Estimated by a model fitted to DFT

Within ML-predicted r2SCAN+rVV10, GaF<sub>3</sub>(01-12) [R-3c] on a TlI(010) [Cmcm] substrate is found to have a work of separation of 0.4 J/m².

Within ML-predicted r2SCAN+rVV10, Fm-3m TbAs(100) on P-421m BaTe3(001) (remark: this method failed a lab check: work of separation) is found to have a work of separation of 0.5 J/m².

HfSi(110) [Pnma] on a LaNi<sub>2</sub>(100) [Fd-3m] substrate was studied in ML-predicted r2SCAN+rVV10, where its work of separation equals 3.2 J/m².

P6422 TaSi2(10-10) on Fm-3m PtIn2(111) was studied in ML-predicted r2SCAN+rVV10, where its work of separation equals 2.1 J/m².

Ba(110) deposited on zircon-type HfSiO<sub>4</sub>(101) was studied in ML-predicted r2SCAN+rVV10 (remark: this method failed a lab check: a work of adhesion's change between two substrates), where its work of separation equals 1.4 J/m².

MoP<sub>2</sub>(010) [Cmc2<sub>1</sub>] on a Pd(111) [Fm-3m] substrate was studied in ML-predicted r2SCAN+rVV10, where its work of separation equals 3.2 J/m².

Within ML-predicted r2SCAN+rVV10, Au(001) on Ti-ended Ti2GaC(0001) (211 MAX structure) (remark: this method has passed no lab check, and failed one on pairs that react) is found to have a work of separation of 4.5 J/m².

TaB(010) [Cmcm] on a GdSb(100) [Fm-3m] substrate was studied in ML-predicted r2SCAN+rVV10, where its work of separation equals 3.5 J/m².

Within ML-predicted r2SCAN+rVV10, I-43d Y2C3(100) on F-43m InP(100) (remark: this method failed a lab check: work of separation) is found to have a work of separation of 2.2 J/m².

MoO<sub>2</sub>(010) [P2<sub>1</sub>/c] on a MoC(11-20) [P-6m2] substrate was studied in ML-predicted r2SCAN+rVV10, where its work of separation equals 2.7 J/m².

Al<sub>3</sub>Sc(111) deposited on niobium monoxide-type NbO(110) was studied in ML-predicted r2SCAN+rVV10 (remark: this method has passed no lab check, and failed one on pairs that react), where its work of separation equals 2.8 J/m².

NbSi<sub>2</sub>(0001) [P6<sub>2</sub>22] on a Ni(111) [Fm-3m] substrate was studied in ML-predicted r2SCAN+rVV10, where its work of separation equals 4.5 J/m².

P-62m TaN(10-11) on Fm-3m HfB12(110) was studied in ML-predicted r2SCAN+rVV10, where its work of separation equals 3.9 J/m².

Pm-3m Ti3InN(100) on R-3m Pt3Te4(0001) was studied in ML-predicted r2SCAN+rVV10, where its work of separation equals 1.7 J/m².

LaZn(100) [Pm-3m] on a RbHoS<sub>2</sub>(11-20) [R-3m] substrate was studied in ML-predicted r2SCAN+rVV10 (remark: this method failed a lab check: work of separation), where its work of separation equals 1.2 J/m².

BaTiO<sub>3</sub>(010) [Amm2] on a RbF(100) [Fm-3m] substrate was studied in ML-predicted r2SCAN+rVV10, where its work of separation equals 0.7 J/m².